# Neural-network predictions for materials that may not exist (not simulated directly)

Q: What does ML-r²SCAN give for K2PtN2 (No. 164)?
A: The strongest infrared line's intensity is 914 km/mol.

Q: What does ML-r2SCAN+rVV10 and r2SCAN give for LiBa2GaTe4 (P21/m)?
A: The strongest infrared line's intensity is 269 km/mol.

Task: estimate the ML-r2SCAN+rVV10 and r2SCAN result for Sc2TeS2 (No. 109).
Answer: strongest infrared line's intensity 1640 km/mol

Q: What does ML-r2SCAN+U and HSE06 give for AlFeNi4O8 (Cm)?
A: The strongest infrared line's intensity is 1530 km/mol.

Q: What does ML-r2SCAN+U and HSE06 give for Cu3O2(BO3) (No. 55)?
A: The strongest infrared line's intensity is 1808 km/mol.

Q: What does ML-r²SCAN give for Li3Sc(BO3)2 (P21/c)?
A: The strongest infrared line's intensity is 2004 km/mol.

Task: estimate the ML-r²SCAN result for SrCa6O(VO4)4 (No. 166).
Answer: strongest infrared line's intensity 5366 km/mol

Q: What does ML-r²SCAN give for Pb2ClBr3 (P213)?
A: The strongest infrared line's intensity is 316 km/mol.

Q: What does ML-r2SCAN and HSE06 give for NiZnP2O7 (No. 5)?
A: The strongest infrared line's intensity is 1977 km/mol.

Task: estimate the ML-r²SCAN result for Pb2(AlO3)Br (P321).
Answer: strongest infrared line's intensity 1613 km/mol

Q: What does ML-r2SCAN+U+rVV10 and HSE06 give for Na2WCl6 (No. 225)?
A: The strongest infrared line's intensity is 713 km/mol.

Task: estimate the ML-r²SCAN result for RbCoTiS3 (No. 11).
Answer: strongest infrared line's intensity 865 km/mol